Ni, dilute-limit Sc incorporation | ML-r2SCAN | solution energy relative to the elemental solute: -0.78 eV
Mg4CN4 in Ibca | ML-r2SCAN | E_form: -0.75 eV per atom
tetragonal Bi2O2Se(101)/orthorhombic LaBO3(100) junction | ML-r2SCAN+rVV10 with HSE06 band edges | valence band step from LaBO3 to Bi2O2Se: 2.17 eV
AgZn2AlSe4(102) slab in I-42m | ML-r2SCAN | IP: 5.90 eV
Rb2SrCdSb2 in P-4m2 | ML-r2SCAN+rVV10 | hole effective mass: 1.00 m_e
Sm3Pt3Sb4 in I-43d | ML-PBEsol | shear modulus of elasticity: 42.0 GPa
YIr3(111) slab in Pm-3m | an ML model of the study of adsorption in HSE06+D4 (starting from r2SCAN's structures) | E_ads(H) from HSE06+D4: -1.09 eV
amorphous Hf48La40Y12 oxide | ML-r2SCAN+rVV10 (remark: a learned potential made the glass) | E-modulus: 108 GPa